| crystal | symmetry | theory | remark | result |
|---|---|---|---|---|
| MgAg6Sn | P4/mmm, No. 123 | ML-r2SCAN | - | predicted bandgap energy 0.00 eV |
| In0.25Al0.4375Ga0.3125As0.5P0.5/GaP0.375Sb0.625 on InP(001) | - | ML-HSE06 with spin–orbit coupling | this method failed a lab check | valence band offset of In0.25Al0.4375Ga0.3125As0.5P0.5 with respect to GaP0.375Sb0.625 -0.66 eV |